Crystal, Theory, Remark, Result
Au(111) bonded to HfSi(111), ML-r²SCAN+rVV10, this method failed a lab check, work of separation (WoS) 2.7 J m-2
hexagonal Mn₅Ge₃(0001) on orthorhombic SrZrO₃(001), ML-r²SCAN+rVV10, this method failed a lab check, work of interfacial separation 1.4 J m-2